Formula, Method, n-SBH [eV]
Pt(001) bonded to X2 oxyorthosilicate-structured Y2SiO5(−111), ML-r2SCAN+rVV10 with HSE06 band edges, 3.8
NiAl(110) bonded to Sr-ended orthorhombic perovskite-structured SrZrO3(010), ML-r2SCAN+rVV10 with HSE06 band edges, 1.5
Ta(110) on LaGaO3(120) (orthorhombic perovskite structure), ML-r2SCAN+rVV10 with HSE06 band edges, 1.7
Cd(0001) bonded to ilmenite-structured ZnTiO3(0001), ML-r2SCAN+rVV10 with HSE06 band edges, 1.7
Be(0001) bonded to fluorite-structured ThO2(110), ML-r2SCAN+rVV10 with HSE06 band edges, 3.4
Os(0001) on CaMoO4(001) (scheelite structure), ML-r2SCAN+rVV10 with HSE06 band edges, 0.9
Ni(001) bonded to rhombohedral trifluoride-structured AlF3(01−12), ML-r2SCAN+rVV10 with HSE06 band edges, 2.3
Al(111) bonded to Mg-ended cubic perovskite-structured KMgF3(001), ML-r2SCAN+rVV10 with HSE06 band edges, 3.7